* K2GeTeS2 [C2/m]: ML-r2SCAN+rVV10 predicted band gap 1.7 eV
* InSBr [I41/a]: ML-HSE06 static dielectric constant 8
* Y5Si3 on Ge(111): ML-r2SCAN interface energy -0.5 J/m²
* HoIr4Si2 [Pnma], (100) surface: ML-r2SCAN work function 3.7 eV